Provenance: each value below was estimated by a machine-learned model emulating the named method, and none was calculated or measured. Some random noise has been added.

The estimated HSE number for the binding energy for neutral pair from neutral constituents (positive = bound) of Mo on Ge's site next to interstitial F in diamond-cubic Ge (Fd-3m) is about 1.3 eV.
Entry for an interstitial Co atom at the plane of contact between a-HfTiO<sub>4</sub> and Si (100) (remark: an idealized interface; a learned potential made the glass): estimated r²SCAN segregation energy = -0.2 eV.
Going by estimated r²SCAN+rVV10, the relaxed separation work (lower of the values for leaving the impurity on the film or on the substrate) for Au (111) on Pd-terminated PdCoO<sub>2</sub> (0001) with Cl at a dose of 8.3e14 cm^-2 between them (remark: this method has passed no lab check, and failed one on pairs that react) should be about 0.54 J m⁻².
Based on estimated r²SCAN, the film-substrate work of separation (including relaxation, with the impurity remaining on the surface where it is more stable) for the Ag (111)/LaOBr (001) junction incorporating an amount of B equivalent to 0.42 ML (remark: not checked against measurements) is estimated at 0.0 J m⁻².
For a system consisting of a complex of a calcium-on-titanium substitution and a manganese-on-titanium substitution (Ca_Ti–Mn_Ti) in rutile (TiO2), the estimated HSE E_bind (neutral pair from neutral constituents, > 0 is attractive) is about 1.1 eV.
For the interface between Pd (001) and Sr-terminated SrSnO<sub>3</sub> (010) containing Mg at an areal density of 3.1 nm^-2 (remark: this method failed a lab check: a work of adhesion's change between two substrates), the impurity-modified work of separation expected from estimated r²SCAN+rVV10 is 1.57 J m⁻².
With exchange and correlation described by estimated r²SCAN, the segregation energy for Al on a host lattice site sitting between the HfGe<sub>2</sub> film and the Si (110) surface (remark: an idealized interface) is about -1.5 eV.
The estimated r²SCAN result for the interfacial segregation energy of an interstitial Cr atom at the interface between Be (hcp) and Ge (110) (remark: an idealized interface) is -2.3 eV.
The estimated HSE value of the binding energy (positive if they attract) (between neutral defects) for O on Si's site next to Zn on Si's site in zinc-blende SiGe (F-43m, an ordered alloy) is 1.3 eV.
